Sr2Si (I-43m), Ca_Sr, growth conditions most conducive to defect formation / ML-r2SCAN with HSE06 band edges (remark: further charges may be stable) / formation energy for E_F in the middle of the band gap 0.04 eV